Surrogate-model predictions

formula; theory; work of separation W_sep [J/m2]
P-3m1 Co2AlSi2(0001) on P63/mcm Sc5Si3(0001); estimated r²SCAN+rVV10; 3